Estimates for ideal, clean interfaces

## Fd-3m SrPd2(100) on Im-3m V(110)
ML-r2SCAN+rVV10 results
work of separation: 3.18 J m-2

## Au(001) on top of ThO2(110)
ML-r2SCAN+rVV10 results
remark: this method failed a lab check: a work of adhesion's change between two substrates
work of separation: 1 J m-2

## C(111) [Fd-3m] on SiSe2(100) [Ibam]
ML-r2SCAN+rVV10 results
work of separation: 1.35 J m-2

## Ir(110) [Fm-3m] on Ir2Si(001) [Pnma]
ML-r2SCAN+rVV10 results
work of separation: 5.55 J m-2